The (113) surface of Zr4AgZn5 (space group P4/mmm) was studied in ML-r²SCAN, where its work function equals 4.0 eV.

Within ML-r²SCAN, orthorhombic strontium cerium zinc nitride SrCe2ZnN4 (space group Cmcm, orthorhombic) is found to have a shear modulus of 61 GPa.

β-Al0.75In0.25GaO3/β-Al0.5Ga1.5O3 on β-Al0.25In0.25Ga1.5O3(010) was studied in an ML model of a dielectric-dependent hybrid+SOC (remark: this method failed a lab check), where its hole barrier from the first layer into the second equals -0.1 eV.

Within ML-r²SCAN, monoclinic yttrium iridium oxide Y3IrO7 (space group P21/m, monoclinic) is found to have an estimated band gap of 0.4 eV.

Within ML-HSE06, AgNi2TiO6 (space group R3) is found to have an estimated band gap of 0.3 eV.

Within ML-r2SCAN+rVV10 with HSE06 band edges, cubic CaO(100)/tetragonal SrMoO4(001) is found to have a valence offset (film less substrate) of 2.0 eV.

SiGe(001) contacted by LaNi3 was studied in ML-r2SCAN with HSE06 band edges (remark: this method failed a lab check), where its electron barrier equals 0.4 eV.

Within ML-r²SCAN, Al5AuP (space group P4/mmm) is found to have a shear modulus of 35 GPa.

A bromine atom occupying a selenium lattice site in orthorhombic CsAsSe2 (space group Pbca, orthorhombic) was studied in ML-r2SCAN+rVV10 with HSE06 band edges (remark: further charges may be stable), where its transition level above valence band (+1/0) equals 0.8 eV.

Within ML-r2SCAN+rVV10 with HSE06 band edges, tetragonal YSi2(001) on top of tetragonal BaSrTi2O6(110) [perovskite (100)] (remark: this method failed a lab check) is found to have an electron barrier of 0.2 eV.

tetragonal copper zinc aluminum telluride CuZn2AlTe4 (space group I-42m, tetragonal) (temperature: 300 K) was studied in ML-r2SCAN+rVV10, where its isotopically pure lattice thermal conductivity equals 12 W/(m K).

trigonal intermetallic MgAu6Zn2 (space group P-3m1, trigonal) was studied in ML-PBEsol, where its bulk modulus equals 135 GPa.

amorphous Al59Si41 oxynitride with 34% N was studied in an ML model of a learned potential, where its density equals 2.8 g/cm³.

Within ML-r²SCAN, cubic intermetallic ZrCoRhZn (space group F-43m, cubic) is found to have a shear modulus of 61 GPa.

Dy4HfCu2C2Br10 (space group Cmc21) was studied in ML-HSE06, where its electronic permittivity equals 4.5.

Within ML-r²SCAN, Rh solute in hcp Co at 450 K is found to have a free energy of segregation to grain boundaries of -0.2 eV.

Na56Si25Mg19 glass was studied in ML-r²SCAN (remark: a learned potential made the glass), where its formation energy equals -0.1 eV/atom.

Within ML-r²SCAN, 3C-SiC(110) contacted by VGe2 is found to have an interface energy of 2.4 J/m².

Fm-3m HoAs(100) on Ia-3 Gd2O3(110) was studied in ML-r2SCAN+rVV10 (remark: this method failed a lab check), where its work of separation equals 1.1 J/m².

Within ML-r²SCAN, hexagonal Au3Rh6Cu3Co14Zn2 (space group P-62m, hexagonal) is found to have a shear modulus of 65 GPa.

Within ML-r²SCAN, tetragonal Ir6Sn2Ni4Cr3Mn2Ta3 (space group P4/mmm, tetragonal) is found to have a shear modulus of 101 GPa.

Within ML-r²SCAN, a dilute I solute in ω-Hf is found to have a heat of solution from its element of 0.5 eV.

Within ML-r2SCAN+rVV10 with HSE06 band edges, a film of NiAl(110) on pseudobrookite-type Ta3N5(011) is found to have an electron barrier of 0.2 eV.

amorphous Sc2O3 on Si3Ge was studied in ML-r2SCAN with hybrid band edges (remark: a learned potential made the glass; this method failed a lab check), where its electron barrier equals 1.8 eV.

triclinic Ta12Y4O35S (space group P1, triclinic) was studied in ML-r²SCAN (remark: without LO-TO splitting), where its highest zone-center phonon equals 934 cm⁻¹.

tetragonal sodium phosphide NaP3 (space group P4/mmm, tetragonal) was studied in ML-r²SCAN, where its electron effective mass equals 0.6 electron masses.

monoclinic intermetallic MgAl9CdNi2 (space group C2/m, monoclinic) was studied in ML-r2SCAN, from the Fermi surface, where its mean plasma frequency equals 5.1 eV.

Within ML-r²SCAN, triclinic In2TaLi3Se3S3 (space group P-1, triclinic) (temperature: 300 K) is found to have an isotopically pure lattice thermal conductivity of 1.5 W/(m K).

Within ML-r²SCAN, orthorhombic strontium lanthanum aluminum sulfide Sr2LaAlS5 (space group Cmc21, orthorhombic) is found to have an electronic permittivity of 5.0.

the interface of SrGeO3 with LaSc0.75Al0.25O3 on GdScO3(001) was studied in an ML model of a dielectric-dependent hybrid+SOC (remark: this method failed a lab check), where its hole barrier from the first layer into the second equals 0.0 eV.

Na2MnBeGeRh2Se8 (space group I-4) was studied in ML-r2SCANh, where its electronic permittivity equals 7.7.

monoclinic cesium potassium aluminum oxide CsK2AlO3 (space group C2/m, monoclinic) was studied in ML-r²SCAN (remark: without LO-TO splitting), where its highest zone-center phonon equals 770 cm⁻¹.